# Output of a DFT surrogate for materials that may not exist (not first-principles results)

compound, space group, case, theory, remark, result
Pr3InN, Pm-3m, (100) surface plane, an ML model of the study of adsorption in HSE06 (starting from r2SCAN's structures), -, adsorption energy of H by HSE06 -0.90 eV
LiC2O2, C2/m, C vacancy, ML-HSE06, further charges may be stable, transition level above valence band (+1/0) 0.81 eV
SrZrO3 (strontium zirconate), R3c, (11-26) surface plane, ML-r2SCAN, -, surface energy 1.43 J/m²
Sr3P14, P2_1/c, carbon at the phosphorus position, ML-r2SCAN with HSE06 band edges, further charges may be stable, transition level above valence band (0/-1) 0.79 eV